Machine-learning estimates, not calculations

- Fm-3m ThN(111) on P4/mmm FePd(101): ML-r2SCAN+rVV10 interfacial work of separation 3.46 J m⁻²